These calculated values have been blurred a little, so none is exact

When the first-neighbour pair formed by W at a site normally held by Hf and Sn on the Hf sublattice in monoclinic HfO2 in P21/c is calculated with approximate HSE06, the ε(+2/+1) − E_V is 3.16 eV. When vanadium (V, which isn't a vacancy) on Si's site next to a vacancy of Si in 4H-SiC in P63mc is calculated with approximate DFT-HSE06 (remark: vanadium_Si–v_Si(-4) may not be converged; vanadium_Si–v_Si can rearrange into a lower defect), the trap level E_t − E_v (−4/−3) is 3.08 eV. When a vacancy of O next to a vacancy of O in monoclinic ZrO2 is calculated with approximate HSE06, the ε(0/-1) referenced to the valence band edge is 5.33 eV.